ML estimates for possibly hypothetical materials (not calculations)

Calculations on KAg₂RuS₄ (space group I4̄) with ML-DFT-r2SCAN yield a compression modulus of 40.7 GPa.
Calculations on La₆InSi₆P₂ (space group Pbam) with ML-r2SCAN, quasi-harmonic to first order yield an α_V/3 at 300 K (r2SCAN) of 11.1 ×10⁻⁶ K⁻¹.
Calculations on Ni7B3 (space group P63mc) with ML-r2SCAN+rVV10 yield a compression modulus of 256 GPa.
Calculations on AlP0.1875Sb0.8125/GaAs0.0625Sb0.9375 on In0.6Ga0.4As(001) with ML-HSE06 + spin-orbit coupling (remark: this method failed a lab check) yield an E_c(second layer) - E_c(first layer) of 0.00 eV.
Calculations on MgTiCu₄Zn₂ (space group P4/mmm) with ML-DFT-r2SCAN yield a plasma frequency ω_p of 4.67 eV.
Calculations on Co(Al) in Ga₃AlN₄ (space group Cm) with an ML model of the study of a defect (r2SCAN, against HSE06's band edges) (remark: further charges may be stable) yield a formation energy of the defect with the Fermi level at mid-gap, under growth conditions that favour it of 2.50 eV.
With ML-r2SCAN+U, we obtain for GdMnTeO6 (space group P1) (at 300 K) a lattice thermal conductivity without isotope scattering of 6.7 W/mK.
Calculations on Na(Li) in Li₂Pt(IO₃)₆ (space group P3) with ML-DFT-HSE06 (remark: further charges may be stable) yield a (0/+) CTL above the VBM of 0.54 eV.
Calculations on MgCdIn₂S₅ (space group R3̄c) with ML-r2SCAN+rVV10 (remark: without LO-TO splitting) yield a top zone-centre optical mode of 375 cm-1.
Calculations on P-62m Pd2Ge(10-10) on P-1 CaGe2O5(010) with ML-r2SCAN+rVV10 (remark: this method failed a lab check) yield an interfacial work of separation of 0.99 J/m^2.
Calculations on weberite-type Tb₃NbO₇ with ML-DFT-r2SCAN yield an electronic contribution to the dielectric constant of 4.44.
Calculations on amorphous La₀.₅₇Y₀.₃₂Si₀.₁₁O₁.₅₅₅ with an ML model of a learned potential yield a density ρ of 5.43 g/cm³.
Calculations on S₁₀H₂Cl₄F₃NO₂ (space group P1̄) with ML-r2SCAN+rVV10 yield an effective mass (holes) of 7.9 m0.
Calculations on Ba₉Ti₂W (space group P6₃/mmc) with ML-DFT-r2SCAN (remark: without LO-TO splitting) yield a top zone-centre optical mode of 207 cm-1.
With ML-HSE06 + spin-orbit coupling, we obtain for Ge0.90625Sn0.09375/In0.0625Al0.9375P on GaAs0.5P0.5(001) (remark: this method failed a lab check) an E_c(second layer) - E_c(first layer) of -0.21 eV.
With ML-DFT-HSE06, we obtain for Ba₂SrBeO₄(100) surface (space group P2₁/m) (from the bulk band edges) an ionization energy of 4.20 eV.
With ML-r2SCAN+rVV10, we obtain for C2/c SrGeO₃(101̄) on a Cmc2₁ Si₂N₂O(110) substrate (remark: this method failed a lab check) an interfacial work of separation of 1.53 J/m^2.
Calculations on NaInH₂ (space group Cmcm) with ML-DFT-r2SCAN yield a CBM effective mass of 0.204 m0.
With ML-DFT-HSE06, we obtain for interstitial Sr in SrMg2O3 (space group I41/amd) (remark: further charges may be stable) a (0/+) CTL above the VBM of 5.01 eV.
Calculations on 1L MoSSe (Se side down) supported on PdBi₂ with ML-r2SCAN+rVV10 yield a rigid work of separation of 0.35 J/m^2.
Calculations on the (10-11) surface of PbInMo12S16 (space group R-3) with ML-r2SCAN+rVV10 yield a surface energy per unit area of 0.63 J/m^2.
Calculations on Ba2Ge3 (space group Cmcm) with ML-DFT-r2SCAN yield a ρ(300 K) of 88 μΩ-cm.
Calculations on the interchange of one P atom and one Ir atom in IrP (space group Pnma) (charge: 0) with ML-DFT-r2SCAN yield a swap energy ΔE_swap for two nearby atoms of 3.54 eV.
With ML-r2SCAN+rVV10 with HSE06 band edges, we obtain for a P6₃/mmc WS₂(0001)/R3̄m RbHoS₂(0001) junction (remark: 4f levels left out) an E_v(film) - E_v(substrate) of -0.84 eV.
Calculations on V(Nb)⁰ in Nb₆Ga₇ (space group R3̄m) (niobium-rich environment) with ML-DFT-r2SCAN yield a formation enthalpy of 1.40 eV.
Calculations on CdTe/Cd0.3125Mg0.6875Te on CdTe(110) with ML-HSE06 + spin-orbit coupling (remark: this method failed a lab check) yield an E_c(second layer) - E_c(first layer) of 0.58 eV.
Calculations on the (212) surface of LuSc2HfN4 (space group P4/mmm) with ML-DFT (LDA) yield a workfunction of 2.49 eV.
With ML-DFT-r2SCAN, we obtain for crystalline Nb₃HfN₄/HfO₂ (remark: a learned potential made the glass; this method failed a lab check) a Φ_m,eff of 3.73 eV.
With ML-r2SCAN+rVV10 with HSE06 band edges, we obtain for Rh(111) on a 4H-structured SiC(112̄0) substrate an n-type SBH of 1.76 eV.
With ML-DFT-PBEsol, we obtain for Mo₃P (space group I4̄) a compression modulus of 274 GPa.
With ML-DFT-r2SCAN, we obtain for Y₂CoSi₃(111) surface (space group Fmmm) a surface energy per unit area of 1.40 J/m^2.
Calculations on Im-3m K(100) on R-3m Sr3V2O8(0001) with ML-r2SCAN+rVV10 with HSE06 band edges (remark: this method failed a lab check) yield an n-type SBH of 0.64 eV.